Calculated results with some random noise added

Task: estimate the approximate HSE06 result for germanium at the silicon position paired with magnesium at the silicon position in alpha-quartz silicon(IV) oxide (remark: the host may rearrange around Ge_Si–Mg_Si(+1)).
Answer: E<sub>c</sub> − ε(+/0) 6.27 eV